- ZnSe (110) (F-43m) deposited on BiVO4 (010) (C2/c): ML-r2SCAN+rVV10 with HSE06 band edges valence band offset ΔE_v (positive if lower in BiVO4) 1.89 eV
- Ag2BaSnSe4 (001) (I222) deposited on Mg3Sb2 (0001) (P-3m1): ML-r2SCAN+rVV10 with HSE06 band edges valence band offset ΔE_v (positive if lower in Mg3Sb2) -0.25 eV
- Al2O3 (100) (C2/m) deposited on Ca4Al6O13 (100) (I-43m): ML-r2SCAN+rVV10 with HSE06 band edges valence band offset ΔE_v (positive if lower in Ca4Al6O13) -0.27 eV
- Sr2Sn (100) (Pnma) deposited on Si2N2O (100) (Cmc2_1): ML-r2SCAN+rVV10 with HSE06 band edges valence band offset ΔE_v (positive if lower in Si2N2O) 3.86 eV